Neural-network predictions for known or invented materials (not calculations)

Q: What does ML-r2SCAN+rVV10 give for the neutral Se vacancy (VSe) in cubic Sr$_{3}$ZnSe$_{4}$ [P$\bar{4}$3m, cubic] (Se-rich)?
A: The formation energy is 3.99 eV.

Task: estimate the ML-r2SCAN result for a neutral C vacancy in Al3C [Pnma] (C-rich).
Answer: formation energy 1.74 eV

Q: What does ML-r2SCAN+U give for the neutral Mn vacancy (VMn) in rhombohedral Mn$_{3}$CoGeO$_{9}$ [R$\bar{3}$, rhombohedral] (Mn-rich)?
A: The formation energy is 8.61 eV.

Q: What does ML-r2SCAN give for the neutral B vacancy (VB) in triclinic Ca$_{3}$Si$_{2}$B$_{6}$O$_{16}$ [P$\bar{1}$, triclinic] (B-rich)?
A: The formation energy is 9.44 eV.

Task: estimate the ML-r2SCAN result for the neutral B vacancy (VB) in orthorhombic Nd$_{2}$Co$_{5}$B$_{2}$ [Cmcm, orthorhombic] (B-rich).
Answer: formation energy 1.85 eV

Q: What does ML-r2SCAN give for a neutral S vacancy in Ga2S3 [P61] (S-rich)?
A: The formation energy is 1.92 eV.

Task: estimate the ML-r2SCAN result for the neutral Cd vacancy (VCd) in tetragonal Pt$_{5}$CdP [P4/mmm, tetragonal] (Cd-rich).
Answer: formation energy 2.34 eV

Q: What does ML-r2SCAN give for a neutral Hf vacancy in HfGa3 [I4/mmm] (Hf-rich)?
A: The formation energy is 2.39 eV.

Q: What does ML-r2SCAN give for the neutral C vacancy (VC) in rhombohedral TiCr$_{2}$C$_{2}$ [R$\bar{3}$m, rhombohedral] (C-rich)?
A: The formation energy is 1.17 eV.

Q: What does ML-r2SCAN give for a neutral N vacancy in GaSiCN [R3m] (N-rich)?
A: The formation energy is 4.94 eV.

Q: What does ML-r2SCAN give for a neutral Al vacancy in PdAl3 [P4/mmm] (Al-rich)?
A: The formation energy is 0.30 eV.

Q: What does ML-r2SCAN give for a neutral Sm vacancy defect in orthorhombic SmCo₂Zn intermetallic [Pmma] (μ_Sm at the Sm-rich limit)?
A: The formation energy is 2.77 eV.